Predictions of a model fitted to DFT for known or invented materials (not first-principles results):

We ran ML-HSE06 hybrid DFT on LuYO3 (I4/mcm) and found that its predicted bandgap is 4.3 eV.

We ran ML-r2SCAN meta-GGA on Mn dissolved in Ni at 650 K and found that its ΔG_seg (bulk → GB) is -0.2 eV.

When a dilute V impurity in hexagonal titanium (Ti) (P6₃/mmc, no. 194) is calculated with ML-r2SCAN meta-GGA, the solution enthalpy referenced to the pure solute element is 0.5 eV.

We ran ML-r2SCAN+rVV10 with HSE06 band edges on Fe(111) (Im3̄m)/Bi₂Te₂Se(0001) (R3̄m) (remark: this method failed a lab check) and found that its φ_Bn is -0.7 eV.

When monoclinic CaGeAs₂ (C2/c, no. 15) is calculated with ML-HSE06+D3, the predicted bandgap is 1.1 eV.

We ran ML-HSE06 hybrid DFT on a barium self-interstitial in monoclinic BaP₂ (P2₁/c, no. 14) (remark: further charges may be stable) and found that its charge-state transition level (0/-1) referenced to the VBM is 1.4 eV.

We ran ML-r2SCAN+rVV10 on a K₂HgO₂(001) (I4/mmm)/CsPbBr₃(010) (Pnma) stack (remark: this method failed a lab check) and found that its interfacial work of separation is 0.5 J m-2.

We ran ML-PBEsol with spin–orbit coupling on monoclinic Cu₂SnSb₃Au₂ (P2₁/m, no. 11) and found that its intrinsic resistivity at 300 K is 24 μΩ cm.

When tetragonal Fe₅Ni (101) (P4₂/nbc, no. 133) is calculated with ML-r2SCAN+rVV10, the surface formation energy is 2.9 J m-2.

When the In₀.₁₈₇₅Ga₀.₈₁₂₅As₀.₆₂₅Sb₀.₃₇₅/In₀.₁₈₇₅Al₀.₈₁₂₅As₀.₅Sb₀.₅ interface, pseudomorphic on InP(001) is calculated with ML-HSE06 with spin–orbit coupling (remark: this method failed a lab check), the band offset CBM(In₀.₁₈₇₅Al₀.₈₁₂₅As₀.₅Sb₀.₅) − CBM(In₀.₁₈₇₅Ga₀.₈₁₂₅As₀.₆₂₅Sb₀.₃₇₅) is 0.7 eV.

When orthorhombic Ac₃ThBi₄ (010) (Cmmm, no. 65) is calculated with ML-RPBE, the RPBE-calculated nitrogen adsorption energy ΔE_N* is -0.3 eV.

We ran ML-r2SCAN meta-GGA on Ca4PdIn (C2/c) and found that its Drude plasma frequency is 2.5 eV.

We ran ML-r2SCAN with HSE06 band edges on ScPd₃ on a Si(110) substrate, with interfacial Li (remark: this method failed a lab check) and found that its φ_Bn is 0.5 eV.

We ran ML-r2SCAN+rVV10 on tetragonal Ta₇NbCu₂₄Te₃₂ (P4̄2m, no. 111) and found that its r2SCAN-BTE orientationally averaged lattice thermal conductivity at 300 K in the isotopically pure limit is 3 W/(m·K).

When rhombohedral Tb₇CdI₁₂ (R3̄, no. 148) is calculated with ML-r2SCAN+rVV10, the effective mass of electrons is 1.3 m0.

We ran ML-r2SCAN+rVV10 on cubic RbPaS₃ (Pm3̄m, no. 221) and found that its effective hole mass is 0.6 m0.

We ran ML-HSE06 hybrid DFT on triclinic CeGa₂O₄Cl (P1̄, no. 2) and found that its ε_∞ is 3.5.

We ran an ML model of a learned potential on amorphous La66Si34 oxynitride with 21% N and found that its mass per unit volume is 5.3 g/cm³.

We ran an ML model of the study of adsorption in HSE06+D4 (starting from r2SCAN's structures) on orthorhombic Pd₆Ni₅Rh (010) (Cmmm, no. 65) and found that its ΔE_H* (HSE06+D4) is -0.7 eV.

We ran ML-r2SCAN+rVV10 on monoclinic H₃₅C₃₆S₂N₅O₂ (P2₁, no. 4) and found that its effective mass of electrons is 10 m0.

We ran ML-r2SCAN+rVV10 on a NaCl(100) (Fm3̄m)/RuSi(110) (P2₁3) stack (remark: this method failed a lab check) and found that its interfacial work of separation is 0.3 J m-2.

We ran ML-r2SCAN meta-GGA on Ca dissolved in Pt at 650 K and found that its ΔG_seg (bulk → GB) is -0.8 eV.

When tetragonal ordered Cd₀.₇₅Hg₀.₂₅S (110) (I4̄2m, no. 121) is calculated with ML-r2SCAN+rVV10, the E_vac − E_VBM is 6.2 eV.

We ran ML-r2SCAN meta-GGA on a neutral tellurium-site vacancy in rhombohedral Zn₅Te₄O (R3m, no. 160) (Te-rich) and found that its ΔE_f is 2.1 eV.